CuHg2O3F3 [P3], (10-11) surface, from the bulk band edges
functional: ML-DFT-HSE06
ionization energy: 8.02 eV

triclinic C$_{14}$H$_{23}$NO$_{2}$(1-10) [P-1], from the bulk band edges
functional: ML-DFT-HSE06
ionization energy: 5.62 eV

C20Na24N2O14Rb2 [P-1], (010) surface, from the bulk band edges
functional: ML-DFT-HSE06
ionization energy: 4.12 eV

monoclinic Ag1 In1 Mg2 Se4(20-1) [C2/m], from the bulk band edges
functional: ML-r2SCAN+rVV10
ionization energy: 5.37 eV